Neural-network predictions for materials that may not exist

formula	space group	case	functional	remark	result
Bi7Ru16CuO48	P-31m	-	ML-r²SCAN	-	atomization energy per atom 4.70 eV per atom
Zr2CuN	Cmcm	-	ML-r²SCAN	-	C_abs/V of a small sphere in water (400–700 nm) 18.0 μm²/μm³
CsTa3O8	P2_1/c	Ru(Ta) center	ML-r²SCAN, against HSE06's band edges	-	deepest defect transition level, from the nearer of the VBM and CBM 2.16 eV
amorphous Si0.77Ba0.23O1.77	-	-	ML-r²SCAN+rVV10	a learned potential made the glass	mean number of nearest neighbours around a cation 4.76
trigonal CaZn2P2 (10-11) deposited on chalcopyrite magnesium germanium arsenide (110)	-	-	ML-r²SCAN+rVV10	-	interface dipole (ID) -0.71 eV
Ca6Ge2Pd	Fmmm	-	ML-r²SCAN	-	intensity reflection coefficient at 450 nm 42.9 %
AgS2Se4	P-42m	-	ML-r²SCAN+rVV10	-	C_abs/V of a small sphere in water (400–700 nm) 10.0 μm²/μm³
Sc2Ta2MoC5Se	P4/nmm	-	ML-r²SCAN	-	intensity reflection coefficient at 550 nm 43.1 %